Estimated by a model fitted to DFT

{"compound": "CuAu-I ordered InGaAs2", "space_group": "P-4m2", "system": "Ca on Ga's site next to Se on As's site, an ordered alloy", "method": "ML-estimated HSE06", "binding energy (positive if they attract) (between neutral defects) [eV]": 1.23}
{"compound": "3C-SiC", "system": "Ga on C's site next to N on C's site", "method": "ML-predicted HSE06", "binding energy of the +1 complex [eV]": 0.36}
{"compound": "α-quartz SiO2", "system": "Mg-on-Si substitution and an interstitial Si atom side by side", "method": "estimated HSE06", "defect-pair binding energy for Mg_Si(-1) + Si_i(+2) → Mg_Si–Si_i(+1) [eV]": 5.35}
{"compound": "α-Al2O3", "system": "first-neighbour pair formed by La at a site normally held by Al and the Co_i defect", "method": "ML-HSE06", "binding energy of the pair in charge state 0 [eV]": 0.45}
{"compound": "zinc-blende GaP", "system": "nearest-neighbor pair of sodium substituting for gallium and aluminum substituting for gallium", "method": "ML-predicted HSE06", "fixed-charge binding energy for Al_Ga(0) + Na_Ga(-1) → Al_Ga–Na_Ga(-1) [eV]": 0.1}
{"compound": "monoclinic HfO2", "space_group": "P21/c", "system": "S substituting for O immediately neighbouring an extra Na atom between lattice sites", "method": "ML-predicted HSE06", "equilibrium binding energy at the conduction band's bottom [eV]": 0.4}
{"compound": "diamond", "system": "Si_C-Sn_C complex", "method": "estimated HSE06", "binding energy associated with Si_C(0) + Sn_C(0) + 2 h⁺ → Si_C–Sn_C(+2) [eV]": -1.79}
{"compound": "rutile TiO2", "system": "F at an O site paired with a N atom at an interstitial site", "method": "ML-HSE06", "complex binding energy, F_O(+1) + N_i(+2) → F_O–N_i(+3) [eV]": 0.03}
{"compound": "monoclinic ZrO2", "system": "nearest-neighbour pair of La on the Zr sublattice and As at a site normally held by O", "method": "ML-estimated HSE06", "reaction energy gain for As_O(+3) + La_Zr(-1) → As_O–La_Zr(+2) [eV]": 1.15}
{"compound": "zinc-blende GaAs", "space_group": "F-43m", "system": "substitutional Na on the Ga site directly beside an interstitial F atom", "method": "surrogate HSE06", "defect-pair binding energy for Na_Ga(-2) + F_i(+1) → Na_Ga–F_i(-1) [eV]": 1.13}
{"compound": "2H-AlN", "system": "O-on-N substitution next to Sn at a site normally held by Al", "method": "estimated HSE06", "pair binding energy (O_N(+1) + Sn_Al(-1) → O_N–Sn_Al(0)) [eV]": 2}
{"compound": "2H-WSe2", "system": "substitutional Re on the W sublattice paired with Re in place of one W atom", "method": "ML-HSE06", "binding energy (positive if they attract) (Re_W(0) + Re_W(0) → Re_W–Re_W(0)) [eV]": 0.47}
{"compound": "sinoite (Si2N2O)", "system": "nearest-neighbour pair of Cl at an interstitial site and one B atom in place of a host Si atom", "method": "ML-estimated HSE06", "binding energy (positive if they attract) (B_Si(-1) + Cl_i(-1) → B_Si–Cl_i(-2)) [eV]": -0.23}
{"compound": "InGaZnO4", "space_group": "P2/m", "system": "nearest-neighbor pair of a Mn_Ga substitution and an Al_Ga substitution, an ordered alloy", "method": "ML-predicted HSE06", "neutral complex dissociation energy [eV]": 0.05}
{"compound": "zinc-blende BAs", "system": "complex of a single Cl atom replacing As and an extra K atom between lattice sites at nearest-neighbour separation", "method": "ML-HSE06", "binding energy of the complex formed via Cl_As(0) + K_i(+1) → Cl_As–K_i(+1) [eV]": 0.5}
{"compound": "germanium", "system": "Si_Ge-Cl_i complex", "method": "estimated HSE06", "E_B (neutral) [eV]": 0.22}
{"compound": "wurtzite GaN", "system": "C on N's site next to interstitial Cu", "method": "surrogate HSE06", "stabilization energy of the pair in C_N(0) + Cu_i(+2) → C_N–Cu_i(+2) [eV]": 0.81}
{"compound": "rutile SnO2", "space_group": "P42/mnm", "system": "S_O-W_Sn complex", "method": "ML-predicted HSE06", "defect-pair binding energy for S_O(0) + W_Sn(+1) → S_O–W_Sn(+1) [eV]": 0.19}
{"compound": "β-Ga2O3", "system": "substitutional Cu on the Ga site in the first coordination shell of an interstitial Ni atom", "method": "ML-HSE06", "binding energy for Cu_Ga(-2) + Ni_i(+1) → Cu_Ga–Ni_i(-1) [eV]": 1.58}
{"compound": "sphalerite-type CdTe", "system": "Br on the Te sublattice adjacent to the Cl-on-Te substitution", "method": "ML-predicted HSE06", "binding energy (positive if they attract) (Br_Te(+1) + Cl_Te(+1) → Br_Te–Cl_Te(+2)) [eV]": -0.1}
{"compound": "wurtzite ZnO", "space_group": "P63mc", "system": "In at a Zn site next to Ti replacing a Zn atom", "method": "estimated HSE06", "binding energy of the complex formed via In_Zn(+1) + Ti_Zn(+1) → In_Zn–Ti_Zn(+2) [eV]": -0.46}
{"compound": "Si-I", "system": "interstitial Ni next to interstitial Si", "method": "ML-estimated HSE06", "binding energy of the complex formed via Ni_i(0) + Si_i(0) → Ni_i–Si_i(0) [eV]": 0.79}
{"compound": "hafnon, HfSiO4", "system": "one Sn atom in place of a host Hf atom adjacent to the Si-on-Hf substitution", "method": "estimated HSE06", "binding energy (attraction positive) for Si_Hf(0) + Sn_Hf(0) → Si_Hf–Sn_Hf(0) [eV]": 0.12}
{"compound": "zinc-blende GaSb", "system": "1NN complex of F at a site normally held by Sb with one Ba atom in place of a host Ga atom", "method": "ML-estimated HSE06", "energy lowering upon pairing, Ba_Ga(-1) + F_Sb(+2) → Ba_Ga–F_Sb(+1) [eV]": 1.84}